an ML model of a dielectric-dependent hybrid + SOC predicts that β-Al0.75Ga1.25O3/β-Al1.25In0.25Ga0.5O3 on β-Al0.25Ga1.75O3(−201) (remark: this method failed a lab check) has a conduction band offset (second layer relative to the first layer) of 0.2 eV. an ML model of a dielectric-dependent hybrid + SOC predicts that LaAl0.5Y0.5O3/KTaO3 on GdScO3(001) (remark: this method failed a lab check) has a conduction band offset (second layer relative to the first layer) of -3.1 eV. an ML model of a dielectric-dependent hybrid + SOC predicts that the β-(In$_{0.125}$Ga$_{0.875}$)$_{2}$O$_{3}$–β-(In$_{0.25}$Ga$_{0.75}$)$_{2}$O$_{3}$ heterointerface on β-Al$_{0.25}$Ga$_{1.75}$O$_{3}$(−201) (remark: this method failed a lab check) has a conduction band offset (second layer relative to the first layer) of -0.1 eV. an ML model of a dielectric-dependent hybrid + SOC predicts that AgNbO3/Ba0.5Sr0.5TiO3 on LaInO3(001) (remark: this method failed a lab check) has a conduction band offset (second layer relative to the first layer) of 0.4 eV. an ML model of a dielectric-dependent hybrid + SOC predicts that the β-Al$_{1.5}$In$_{0.25}$Ga$_{0.25}$O$_{3}$–β-AlIn$_{0.5}$Ga$_{0.5}$O$_{3}$ heterointerface on β-Al$_{1.5}$Ga$_{0.5}$O$_{3}$(−201) (remark: this method failed a lab check) has a conduction band offset (second layer relative to the first layer) of -0.8 eV. an ML model of a dielectric-dependent hybrid + SOC gives the SrTiO$_{3}$–SrSn$_{0.5}$Ti$_{0.5}$O$_{3}$ heterointerface on AgNbO$_{3}$(001) (remark: this method failed a lab check) a conduction band offset (second layer relative to the first layer) of 1.2 eV. an ML model of a dielectric-dependent hybrid + SOC gives the LaAl$_{0.5}$In$_{0.5}$O$_{3}$–PbTiO$_{3}$ heterointerface on PrScO$_{3}$(001) (remark: this method failed a lab check) a conduction band offset (second layer relative to the first layer) of -2.7 eV. an ML model of a dielectric-dependent hybrid + SOC predicts that the PbTiO$_{3}$–LaAl$_{0.25}$Sc$_{0.75}$O$_{3}$ heterointerface on PbTiO$_{3}$(001) (remark: this method failed a lab check) has a conduction band offset (second layer relative to the first layer) of 2.9 eV. an ML model of a dielectric-dependent hybrid + SOC gives the KTa$_{0.75}$Nb$_{0.25}$O$_{3}$–Ba$_{0.5}$Sr$_{0.5}$TiO$_{3}$ heterointerface on SrZr$_{0.5}$Hf$_{0.5}$O$_{3}$(001) (remark: this method failed a lab check) a conduction band offset (second layer relative to the first layer) of 0.0 eV. an ML model of a dielectric-dependent hybrid + SOC gives the β-(In$_{0.25}$Ga$_{0.75}$)$_{2}$O$_{3}$–β-Al$_{0.5}$In$_{0.25}$Ga$_{1.25}$O$_{3}$ heterointerface on β-Ga$_{2}$O$_{3}$(−201) (remark: this method failed a lab check) a conduction band offset (second layer relative to the first layer) of 0.4 eV. an ML model of a dielectric-dependent hybrid + SOC gives the β-AlGaO$_{3}$–β-AlIn$_{0.25}$Ga$_{0.75}$O$_{3}$ heterointerface on β-Ga$_{2}$O$_{3}$(010) (remark: this method failed a lab check) a conduction band offset (second layer relative to the first layer) of -0.5 eV. an ML model of a dielectric-dependent hybrid + SOC gives the LaScO$_{3}$–Ba$_{0.5}$Sr$_{0.5}$TiO$_{3}$ heterointerface on PrScO$_{3}$(001) (remark: this method failed a lab check) a conduction band offset (second layer relative to the first layer) of -2.7 eV. an ML model of a dielectric-dependent hybrid + SOC predicts that the β-Al$_{0.5}$In$_{0.5}$GaO$_{3}$–β-(In$_{0.125}$Ga$_{0.875}$)$_{2}$O$_{3}$ heterointerface on β-Al$_{0.25}$Ga$_{1.75}$O$_{3}$(001) (remark: this method failed a lab check) has a conduction band offset (second layer relative to the first layer) of -0.1 eV. an ML model of a dielectric-dependent hybrid + SOC gives the β-(Al$_{0.125}$Ga$_{0.875}$)$_{2}$O$_{3}$–β-Al$_{0.5}$In$_{0.5}$GaO$_{3}$ heterointerface on β-Ga$_{2}$O$_{3}$(010) (remark: this method failed a lab check) a conduction band offset (second layer relative to the first layer) of -0.4 eV. an ML model of a dielectric-dependent hybrid + SOC gives the BaHf$_{0.5}$Ge$_{0.5}$O$_{3}$–Ba$_{0.5}$Pb$_{0.5}$ZrO$_{3}$ heterointerface on CaTiO$_{3}$(001) (remark: this method failed a lab check) a conduction band offset (second layer relative to the first layer) of -1.7 eV. an ML model of a dielectric-dependent hybrid + SOC gives β-Al0.5In0.25Ga1.25O3/β-Al1.25In0.25Ga0.5O3 on β-Ga2O3(010) (remark: this method failed a lab check) a conduction band offset (second layer relative to the first layer) of 0.5 eV. an ML model of a dielectric-dependent hybrid + SOC gives PbZrO3/SrHfO3 on Ca0.5Pb0.5Zr0.5Ge0.5O3(001) (remark: this method failed a lab check) a conduction band offset (second layer relative to the first layer) of 1.7 eV. an ML model of a dielectric-dependent hybrid + SOC predicts that the KNbO$_{3}$–PbTiO$_{3}$ heterointerface on Ba$_{0.5}$Sr$_{0.5}$Hf$_{0.5}$Sn$_{0.5}$O$_{3}$(001) (remark: this method failed a lab check) has a conduction band offset (second layer relative to the first layer) of 0.4 eV. an ML model of a dielectric-dependent hybrid + SOC predicts that the NaTaO$_{3}$–BiGa$_{0.5}$In$_{0.5}$O$_{3}$ heterointerface on NaTaO$_{3}$(001) (remark: this method failed a lab check) has a conduction band offset (second layer relative to the first layer) of 0.3 eV. an ML model of a dielectric-dependent hybrid + SOC predicts that the PbZr$_{0.5}$Ti$_{0.5}$O$_{3}$–LaAl$_{0.5}$Sc$_{0.5}$O$_{3}$ heterointerface on KTa$_{0.75}$Nb$_{0.25}$O$_{3}$(001) (remark: this method failed a lab check) has a conduction band offset (second layer relative to the first layer) of 2.2 eV. an ML model of a dielectric-dependent hybrid + SOC predicts that the PbTiO$_{3}$–AgNbO$_{3}$ heterointerface on YScO$_{3}$(001) (remark: this method failed a lab check) has a conduction band offset (second layer relative to the first layer) of -0.5 eV. an ML model of a dielectric-dependent hybrid + SOC gives the β-AlIn$_{0.25}$Ga$_{0.75}$O$_{3}$–β-Ga$_{2}$O$_{3}$ heterointerface on β-In$_{0.5}$Ga$_{1.5}$O$_{3}$(001) (remark: this method failed a lab check) a conduction band offset (second layer relative to the first layer) of -0.6 eV. an ML model of a dielectric-dependent hybrid + SOC gives the BiGaO$_{3}$–AgSbO$_{3}$ heterointerface on La$_{0.5}$Y$_{0.5}$AlO$_{3}$(001) (remark: this method failed a lab check) a conduction band offset (second layer relative to the first layer) of -2.5 eV. an ML model of a dielectric-dependent hybrid + SOC predicts that the β-(Al$_{0.75}$Ga$_{0.25}$)$_{2}$O$_{3}$–β-Al$_{0.25}$In$_{0.5}$Ga$_{1.25}$O$_{3}$ heterointerface on β-Al$_{0.5}$In$_{0.25}$Ga$_{1.25}$O$_{3}$(001) (remark: this method failed a lab check) has a conduction band offset (second layer relative to the first layer) of -1.4 eV. an ML model of a dielectric-dependent hybrid + SOC predicts that the Ba$_{0.5}$Sr$_{0.5}$ZrO$_{3}$–Ba$_{0.5}$Sr$_{0.5}$Zr$_{0.75}$Sn$_{0.25}$O$_{3}$ heterointerface on LaLuO$_{3}$(001) (remark: this method failed a lab check) has a conduction band offset (second layer relative to the first layer) of 0.3 eV. an ML model of a dielectric-dependent hybrid + SOC predicts that the K$_{0.5}$Ag$_{0.5}$Ta$_{0.5}$Nb$_{0.5}$O$_{3}$–KNbO$_{3}$ heterointerface on LaGaO$_{3}$(001) (remark: this method failed a lab check) has a conduction band offset (second layer relative to the first layer) of -0.4 eV. an ML model of a dielectric-dependent hybrid + SOC gives the LaGaO$_{3}$–CaSnO$_{3}$ heterointerface on PbTiO$_{3}$(001) (remark: this method failed a lab check) a conduction band offset (second layer relative to the first layer) of -1.4 eV. an ML model of a dielectric-dependent hybrid + SOC gives the LaScO$_{3}$–KTaO$_{3}$ heterointerface on Ba$_{0.5}$Pb$_{0.5}$TiO$_{3}$(001) (remark: this method failed a lab check) a conduction band offset (second layer relative to the first layer) of -2.6 eV. an ML model of a dielectric-dependent hybrid + SOC gives the β-Al$_{0.5}$In$_{0.5}$GaO$_{3}$–β-Ga$_{2}$O$_{3}$ heterointerface on β-In$_{0.25}$Ga$_{1.75}$O$_{3}$(001) (remark: this method failed a lab check) a conduction band offset (second layer relative to the first layer) of -0.1 eV. an ML model of a dielectric-dependent hybrid + SOC predicts that the Ca$_{0.5}$Pb$_{0.5}$Zr$_{0.25}$Ti$_{0.75}$O$_{3}$–PbSn$_{0.5}$Ti$_{0.5}$O$_{3}$ heterointerface on LaAl$_{0.25}$Sc$_{0.75}$O$_{3}$(001) (remark: this method failed a lab check) has a conduction band offset (second layer relative to the first layer) of 0.4 eV. an ML model of a dielectric-dependent hybrid + SOC predicts that the PbSnO$_{3}$–CaZrO$_{3}$ heterointerface on BiScO$_{3}$(001) (remark: this method failed a lab check) has a conduction band offset (second layer relative to the first layer) of 2.1 eV. an ML model of a dielectric-dependent hybrid + SOC predicts that β-Al0.75Ga1.25O3/β-In0.25Ga1.75O3 on β-Al1.25In0.5Ga0.25O3(001) (remark: this method failed a lab check) has a conduction band offset (second layer relative to the first layer) of -0.8 eV.